- cubic GeTe(100) with a TaSi2(10-10) overlayer: ML-r²SCAN+rVV10 with HSE06 band edges (remark: this method failed a lab check) n-type barrier height 0.35 eV
- I41md TaP(001) on Fm-3m CaO(100): ML-r²SCAN+rVV10 with HSE06 band edges (remark: this method failed a lab check) n-type barrier height 1.03 eV
- Ge2Sb2Te5(0001) with an Er(10-10) overlayer: ML-r²SCAN+rVV10 with HSE06 band edges (remark: this method failed a lab check; 4f levels left out) n-type barrier height 0.08 eV
- GdScO3(001) with a NbP(001) overlayer: ML-r²SCAN+rVV10 with HSE06 band edges (remark: this method failed a lab check; 4f levels left out) n-type barrier height 2.39 eV
- AlBN2(010) [Pmc21] [wurtzite (10-10)] with a Pt2Ge3(100) overlayer: ML-r²SCAN+rVV10 with HSE06 band edges (remark: this method failed a lab check) n-type barrier height 2.88 eV
- P63/mmc Tm(0001) on P-3m1 Pd3P2S8(0001): ML-r²SCAN+rVV10 with HSE06 band edges (remark: this method failed a lab check; 4f levels left out) n-type barrier height 0.93 eV
- Pm-3m LaPd3(110) on P42/mnm CoF2(110): ML-r²SCAN+rVV10 with HSE06 band edges (remark: this method failed a lab check) n-type barrier height 2.31 eV
- P21/m Ta2Se3(10-1) on Fm-3m Mg2Si(111): ML-r²SCAN+rVV10 with HSE06 band edges (remark: this method failed a lab check) n-type barrier height 0.53 eV